Predictions of a model fitted to DFT for real and hypothetical materials (not first-principles results):

With ML-r2SCAN, we obtain for V and Hg on each other's sites in Hg2VO4 (Pbam) (charge: 0) an energy required to interchange two atoms on nearby lattice sites of 2.26 eV.
Calculations on Cu and Zr on each other's sites in Cu2ZrO5 (P-1) (charge: 0) with ML-r2SCAN yield an energy required to interchange two atoms on nearby lattice sites of 1.76 eV.
With ML-r2SCAN, we obtain for the C_Mg–Mg_C double antisite in MgSi₄C₄ (R-3m, No. 166) (charge: 0) an energy required to interchange two atoms on nearby lattice sites of 8.50 eV.
Calculations on the Ge_Pb–Pb_Ge double antisite in Ni₂GePb (P2₁/m, No. 11) (charge: 0) with ML-r2SCAN yield an energy required to interchange two atoms on nearby lattice sites of 0.78 eV.
Calculations on the Ta_Hf–Hf_Ta double antisite in Hf₄TaMg₄ (I4/m, No. 87) (charge: 0) with ML-r2SCAN yield an energy required to interchange two atoms on nearby lattice sites of 0.03 eV.
Calculations on Sc and B on each other's sites in Sc6In2B (Fm-3m) (charge: 0) with ML-r2SCAN yield an energy required to interchange two atoms on nearby lattice sites of 4.80 eV.
With ML-r2SCAN, we obtain for S and Te on each other's sites in Mg5TeS4 (I4/mmm) (charge: 0) an energy required to interchange two atoms on nearby lattice sites of -0.37 eV.
With ML-r2SCAN, we obtain for In and Fe on each other's sites in Fe2InO4 (P2/c) (charge: 0) an energy required to interchange two atoms on nearby lattice sites of 0.06 eV.
With ML-r2SCAN, we obtain for the Cu_Ti–Ti_Cu double antisite in Cu₃TiO₂(PO₄)₂ (P2₁/m, No. 11) (charge: 0) an energy required to interchange two atoms on nearby lattice sites of 1.75 eV.
Calculations on Ca and B on each other's sites in Ca2B6O11 (P4bm) (charge: 0) with ML-r2SCAN yield an energy required to interchange two atoms on nearby lattice sites of 4.51 eV.
Calculations on the Be_Re–Re_Be double antisite in BeRe₂O₈ (C2/m, No. 12) (charge: 0) with ML-r2SCAN yield an energy required to interchange two atoms on nearby lattice sites of 4.49 eV.
With ML-r2SCAN, we obtain for the Sn_Zr–Zr_Sn double antisite in Ra₂ZrSnO₆ (Fm-3m, No. 225) (charge: 0) an energy required to interchange two atoms on nearby lattice sites of 0.31 eV.
With ML-r2SCAN, we obtain for the Sr_Cr–Cr_Sr double antisite in Sr₂CaTiCr₆Sn₂O₁₈ (Pnma, No. 62) (charge: 0) an energy required to interchange two atoms on nearby lattice sites of 3.95 eV.
Calculations on the Ge_Al–Al_Ge double antisite in La₅Al₂Ge₂ (Cmce, No. 64) (charge: 0) with ML-r2SCAN yield an energy required to interchange two atoms on nearby lattice sites of 0.30 eV.
Calculations on the Fe_Mo–Mo_Fe double antisite in MoFe₆As₄ (I4mm, No. 107) (charge: 0) with ML-r2SCAN yield an energy required to interchange two atoms on nearby lattice sites of 0.76 eV.
With ML-r2SCAN, we obtain for the In_Ba–Ba_In double antisite in Ba₆InSn₂ (Immm, No. 71) (charge: 0) an energy required to interchange two atoms on nearby lattice sites of 1.34 eV.
With ML-r2SCAN, we obtain for Ta and V on each other's sites in TaV2C2 (I4/mcm) (charge: 0) an energy required to interchange two atoms on nearby lattice sites of 0.35 eV.
Calculations on the Ca_Ru–Ru_Ca double antisite in Ca₃Ru₂O₉ (P-1, No. 2) (charge: 0) with ML-r2SCAN yield an energy required to interchange two atoms on nearby lattice sites of 3.01 eV.
Calculations on Mo and Cr on each other's sites in CrMoF7 (P-1) (charge: 0) with ML-r2SCAN+U yield an energy required to interchange two atoms on nearby lattice sites of 0.59 eV.
Calculations on Mn and Cu on each other's sites in Cu2MnGeTe4 (I-42m) (charge: 0) with ML-r2SCAN+rVV10 yield an energy required to interchange two atoms on nearby lattice sites of 0.28 eV.
With ML-r2SCAN, we obtain for the Co_Ge–Ge_Co double antisite in CoNi₃Ge₂ (P-6m2, No. 187) (charge: 0) an energy required to interchange two atoms on nearby lattice sites of 0.90 eV.
Calculations on the Gd_Po–Po_Gd double antisite in NaGdPo₂ (R-3m, No. 166) (charge: 0) with ML-r2SCAN yield an energy required to interchange two atoms on nearby lattice sites of 7.17 eV.
With ML-r2SCAN, we obtain for the Sn_Al–Al_Sn double antisite in ScAl₂Sn (P4/mmm, No. 123) (charge: 0) an energy required to interchange two atoms on nearby lattice sites of 0.36 eV.
Calculations on the Ag_Te–Te_Ag double antisite in Ag₄SbTe (P4/mmm, No. 123) (charge: 0) with ML-r2SCAN yield an energy required to interchange two atoms on nearby lattice sites of 1.36 eV.
Calculations on the N_P–P_N double antisite in C₃PN (Cmcm, No. 63) (charge: 0) with ML-r2SCAN yield an energy required to interchange two atoms on nearby lattice sites of 3.28 eV.
With ML-r2SCAN, we obtain for the In_Pd–Pd_In double antisite in PdIn (P6₃/mmc, No. 194) (charge: 0) an energy required to interchange two atoms on nearby lattice sites of 2.03 eV.
Calculations on the Ag_Zr–Zr_Ag double antisite in TiAg₃Zr₁₂ (P4/mmm, No. 123) (charge: 0) with ML-r2SCAN yield an energy required to interchange two atoms on nearby lattice sites of 0.53 eV.
With ML-r2SCAN, we obtain for paired Sc-on-V and V-on-Sc antisites in VScSi (Pnma, No. 62) (charge: 0) an energy required to interchange two atoms on nearby lattice sites of 1.29 eV.
Calculations on the Al_Pt–Pt_Al double antisite in La₂Pt₄ZnAl₃ (P-4m2, No. 115) (charge: 0) with ML-r2SCAN yield an energy required to interchange two atoms on nearby lattice sites of 0.91 eV.
With ML-r2SCAN, we obtain for the Mn_Ta–Ta_Mn double antisite in TaMn₂B₄ (Immm, No. 71) (charge: 0) an energy required to interchange two atoms on nearby lattice sites of 1.75 eV.
Calculations on Ga and Rh on each other's sites in RhGaO3 (C2/c) (charge: 0) with ML-r2SCAN yield an energy required to interchange two atoms on nearby lattice sites of 0.98 eV.
With ML-r2SCAN, we obtain for the K_Hf–Hf_K double antisite in CsKHfO₃ (Pnma, No. 62) (charge: 0) an energy required to interchange two atoms on nearby lattice sites of 2.67 eV.